Learned estimates of DFT results for real and hypothetical materials (not simulated directly).

formula	method	remark	barrier height Φ_Bn [eV]
film of lanthanum hexaboride on β-Ga2O3(001)	ML-r²SCAN with HSE06 band edges	this method failed a lab check	0.01